Estimated by a model fitted to DFT

o-hafnium dioxide (Pca2_1), As(Hf)–F(O) center
functional: ML-estimated hybrid DFT (HSE06)
remark: shallow levels aren't counted
charge-state transition level (4-/5-) referenced to the VBM: 5.91 eV

diamond cubic Si (Fd-3m), Sb on Si's site next to interstitial Cu
functional: ML-predicted hybrid DFT (HSE06)
pairing energy (> 0 is attractive) for Sb(Si)^{+} + Cu(i)^{0} + e⁻ → (Sb(Si)–Cu(i))^{0}: 0.25 eV

diamond (carbon), Ga(C)–Ge(C) center
functional: estimated hybrid DFT (HSE06)
pairing energy (> 0 is attractive) for neutral defects: -0.82 eV

HfSiO4 (I41/amd), As on Si's site next to Ti on Si's site
functional: ML-estimated hybrid DFT (HSE06)
remark: shallow levels aren't counted
charge-state transition level (-/2-) referenced to the VBM: 5.08 eV

4H-carborundum, B(C)–In(Si) center
functional: ML-estimated hybrid DFT (HSE06)
remark: shallow levels aren't counted
charge-state transition level (+/0) referenced to the VBM: 0.06 eV